# ML estimates for known or invented materials

## Se86Ga14 glass
ML-r2SCAN+rVV10 results
remark: a learned potential made the glass
modulus of elasticity: 16 GPa